These calculated values have been blurred a little, so none is exact.

If you need the Φ$_{Bn}$ shift for a substitutional antimony impurity at the amorphous-Pt$_{0.50}$Si$_{0.50}$-on-Si contact (sample 2, atomic plane 1, Si site 1, first shell of 2 Pt and 2 Si), approximate r2SCAN (Ansatz, on VASP's structure) gives -0.23 eV.
For a system consisting of the arsenic dopant replacing silicon at site 1 of plane 1, next to 3 Ti, 2 Ge and 1 Si atoms, at the interface between Si$_{0.5}$Ge$_{0.5}$ and amorphous Ti$_{0.62}$(Si,Ge)0.38 (sample 3), the approximate r2SCAN (VASP, unrelaxed) Φ$_{Bn}$ shift is -0.13 eV.
For Ga substituting for Ge in plane 1 at the interface of amorphous Ti$_{0.33}$(Si,Ge)0.67 on Si$_{0.5}$Ge$_{0.5}$ (site 1, with 1 Ti, 2 Ge and 2 Si neighbors, sample 4), the approximate HSE06 (VASP, unrelaxed) Φ$_{Bn}$ shift is about 0.15 eV.
For reference, the approximate r2SCAN (Ansatz, on VASP's structure, spin orbit: False) Φ$_{Bn}$ shift for the tin dopant replacing silicon at site 1 of plane 1, next to 1 Ti, 2 Ge and 2 Si atoms, at the interface between Si$_{0.5}$Ge$_{0.5}$ and amorphous Ti$_{0.50}$(Si,Ge)0.50 (sample 9) is -0.1 eV.
Note that the approximate HSE06 + SOC Φ$_{Bn}$ shift for S substituting for Ge in the amorphous Ti$_{0.62}$(Si,Ge)0.38 contact film on Si$_{0.5}$Ge$_{0.5}$ (site 8, 9 Ti neighbors, sample 3) is 0.05 eV.
System: Ga substituting for Si on the film side of the a-Ti$_{0.50}$(Si,Ge)0.50/Si$_{0.5}$Ge$_{0.5}$ contact (site 11, coordinated to 6 Ti, 1 Ge and 2 Si, sample 4); functional: approximate r2SCAN (VASP, relaxed); Φ$_{Bn}$ shift: 0.08 eV.
Evaluating the Φ$_{Bn}$ shift for the arsenic atom replacing silicon at film site 1, with 2 titanium and 2 silicon neighbours, in wide sample 9 of an amorphous Ti$_{0.50}$Si$_{0.50}$ contact to silicon with approximate HSE06 + SOC gives -0.3 eV.
Evaluating the Φ$_{Bn}$ shift for S for Si in plane 1 (site 2, with 2 Ti and 3 Si as neighbours) at a contact of amorphous Ti0.50Si0.50 on Si, sample 13 with approximate HSE06 + SOC gives about -0.20 eV.
The value we adopt for the approximate r2SCAN (Ansatz, unrelaxed, k points: 2) Φ$_{Bn}$ shift of P for Si in plane 2 (site 1, with 3 Ge and 1 Si as neighbours) at a contact of amorphous Ni0.50(Si,Ge)0.50 on Si0.5Ge0.5, sample 4 is -0.39 eV.
